Surrogate-model predictions for possibly hypothetical materials (not first-principles results):

compound; symmetry; method; result
InZrTa2B; P4/mmm, #123; ML-r2SCAN meta-GGA; plasma frequency 2.49 eV
AlZnCu6; P-6m2, #187; ML-r2SCAN meta-GGA; plasma energy in r2SCAN 7.86 eV
Ca3Ni7Ga2; R-3m; ML-r2SCAN meta-GGA; plasma frequency 2.82 eV
Cu2Ti5Sr2Po4Te8; P2/m, #10; ML-r2SCAN+rVV10; plasma frequency 1.22 eV
SrTi6Si2; P4/mmm; ML-r2SCAN meta-GGA; plasma frequency 2.43 eV
SnMo2V5; I4/mmm, #139; ML-r2SCAN meta-GGA; plasma frequency 3.29 eV
Ni2GeSe6; Pm, #6; ML-r2SCAN+rVV10; plasma frequency 1.90 eV
PtPd7Cu20Mn4; P-3, #147; ML-r2SCAN meta-GGA; plasma frequency 4.25 eV
Al3CoTa2; P63/mmc, #194; ML-r2SCAN meta-GGA; plasma frequency 2.66 eV
ScRh2Sn; P63/mmc; ML-r2SCAN meta-GGA; plasma energy in r2SCAN 3.98 eV
OsPrGe; P4/nmm, #129; ML-r2SCAN meta-GGA; plasma frequency 3.30 eV
PuUNa2Se4; P2/m, #10; ML-r2SCAN+rVV10, from the Fermi surface; mean plasma frequency 0.57 eV
Zn3MnHf2; R-3m, #166; ML-r2SCAN meta-GGA; plasma frequency 3.03 eV
Cu3ZnTa3CsTe7; Cmmm, #65; ML-r2SCAN meta-GGA; plasma frequency 1.93 eV
MoW14Ta; Cmmm, #65; ML-r2SCAN meta-GGA; plasma frequency 6.71 eV
NiPd2Cu9; P4/mmm; ML-r2SCAN meta-GGA; plasma frequency 6.13 eV
Sn5Al2Ca4; P2/m, #10; ML-r2SCAN meta-GGA; plasma frequency 3.89 eV
HfZr5In6; Immm; ML-r2SCAN meta-GGA; plasma frequency 4.38 eV
W6Mo5InSc3; C2/m, #12; ML-r2SCAN meta-GGA; plasma frequency 3.01 eV
Y8Ge5Te; I-4; ML-r2SCAN meta-GGA; plasma frequency 1.43 eV
WPt2Au; Cmmm; ML-r2SCAN meta-GGA; plasma frequency 6.30 eV
TiLa8; I4/mmm, #139; ML-r2SCAN meta-GGA; plasma frequency 2.94 eV
VTi5N6; C2/m, #12; ML-r2SCAN, from the Fermi surface; mean plasma frequency 3.99 eV
In3Gd5; I4/mcm, #140; ML-r2SCAN meta-GGA; plasma frequency 1.82 eV
Pt3Pd3Si2; Pmmm, #47; ML-r2SCAN meta-GGA; plasma frequency 2.33 eV
PtBaRuNb; Pmmm, #47; ML-r2SCAN meta-GGA; plasma frequency 4.38 eV
La2Al9Ge3Pt6O4; P-4m2, #115; ML-r2SCAN meta-GGA; plasma frequency 3.74 eV
La3Li2Ga; P-3m1; ML-r2SCAN meta-GGA; plasma frequency 2.30 eV
TlPt4Mg5; P4/mmm, #123; ML-r2SCAN meta-GGA; plasma frequency 6.44 eV
Al2CuCr2NiTi2; P-4m2, #115; ML-r2SCAN meta-GGA; plasma frequency 2.47 eV
Mn12Hf; Pnma, #62; ML-r2SCAN meta-GGA; plasma frequency 1.21 eV
Hf6VRh5; Pmmn; ML-r2SCAN meta-GGA; plasma frequency 3.12 eV